Estimated by a model fitted to DFT

Q: What does ML-r2SCAN+rVV10 give for P3221 SiO2(10-10) on P3121 GaPO4(10-10)?
A: The work of interfacial separation is 2.6 J m⁻².

Task: estimate the ML-r2SCAN+rVV10 result for P63/mmc MnSb(10-11) on Cmcm YGe(010).
Answer: work of interfacial separation 2 J m⁻²

Task: estimate the ML-r2SCAN+rVV10 result for P63/mcm Nb5N6(10-10) on Pm-3m Fe4N(100).
Answer: work of interfacial separation 4.1 J m⁻²

Task: estimate the ML-r2SCAN+rVV10 result for Fm-3m VN(100) on Pm-3n V3Sb(111).
Answer: work of interfacial separation 3 J m⁻²

Task: estimate the ML-r2SCAN+rVV10 result for V(110)/Mo-terminated SrMoO3(001) (remark: this method has passed no lab check, and failed one on pairs that react).
Answer: work of separation (WoS) 3.9 J m⁻²

Task: estimate the ML-r2SCAN+rVV10 result for Pbcn W2C(111) on P63/mmc Lu(0001).
Answer: work of interfacial separation 4.1 J m⁻²

Task: estimate the ML-r2SCAN+rVV10 result for P63/mcm Y5Ge3(0001) on Fm-3m AcH2(111).
Answer: work of interfacial separation 1.5 J m⁻²

Q: What does ML-r2SCAN+rVV10 give for I4/mcm Hf2Si(001) on P213 OsSi(100) (remark: this method failed a lab check: work of separation)?
A: The work of interfacial separation is 5.5 J m⁻².

Task: estimate the ML-r2SCAN+rVV10 result for P63/mcm Y5Si3(10-10) on Pm-3m NbO(100).
Answer: work of interfacial separation 3 J m⁻²

Q: What does ML-r2SCAN+rVV10 give for Pnma CaTiO3(010) on I41/a BaMoO4(112)?
A: The work of interfacial separation is 0.9 J m⁻².

Task: estimate the ML-r2SCAN+rVV10 result for Pa-3 PtP2(110) on Cmcm Sr2Ta2O7(010).
Answer: work of interfacial separation 0.7 J m⁻²

Task: estimate the ML-r2SCAN+rVV10 result for Cmmm Nb5B6(010) on Pa-3 MgSe2(100) (remark: this method failed a lab check: work of separation).
Answer: work of interfacial separation 2.9 J m⁻²

Task: estimate the ML-r2SCAN+rVV10 result for P-421c Pd4Se(100) on R-3m RbHoSe2(10-14) (remark: this method failed a lab check: work of separation).
Answer: work of interfacial separation 1.3 J m⁻²

Q: What does ML-r2SCAN+rVV10 give for P63/mmc Hf(10-11) on R-3m Ba3As2O8(0001) (remark: this method failed a lab check: work of separation)?
A: The work of interfacial separation is 0.7 J m⁻².

Q: What does ML-r2SCAN+rVV10 give for Cmcm LaRh(010) on Pm-3m YB6(110)?
A: The work of interfacial separation is 3.1 J m⁻².

Task: estimate the ML-r2SCAN+rVV10 result for Fm-3m LaP(100) on Pm-3m CsCl(110).
Answer: work of interfacial separation 0.3 J m⁻²

Task: estimate the ML-r2SCAN+rVV10 result for P63/mmc Co(10-11) on P63/mmc InGaO3(0001) (remark: this method failed a lab check: work of separation).
Answer: work of interfacial separation 1.8 J m⁻²

Task: estimate the ML-r2SCAN+rVV10 result for Pnnm CuSe2(010) on Fm-3m Pt(100).
Answer: work of interfacial separation 2.2 J m⁻²

Q: What does ML-r2SCAN+rVV10 give for I4/mcm Ni2B(211) on P-3m1 CaZn2P2(10-11) (remark: this method failed a lab check: work of separation)?
A: The work of interfacial separation is 1.7 J m⁻².

Q: What does ML-r2SCAN+rVV10 give for I23 Bi12GeO20(110) on Fm-3m ZrO2(110)?
A: The work of interfacial separation is 1.5 J m⁻².

Task: estimate the ML-r2SCAN+rVV10 result for I4/mcm CoSn2(101) on I-42d AgAlTe2(101) (remark: this method failed a lab check: work of separation).
Answer: work of interfacial separation 0.6 J m⁻²

Task: estimate the ML-r2SCAN+rVV10 result for Fm-3m TiN(100) on Pnma SrHfO3(101) (remark: this method failed a lab check: work of separation).
Answer: work of interfacial separation 2.3 J m⁻²

Task: estimate the ML-r2SCAN+rVV10 result for I4/mmm WSi2(001) on Pm-3m TmAu(100).
Answer: work of interfacial separation 3.8 J m⁻²

Task: estimate the ML-r2SCAN+rVV10 result for Fd-3m CoCr2O4(110) on Pnma LaYO3(001).
Answer: work of interfacial separation 2.6 J m⁻²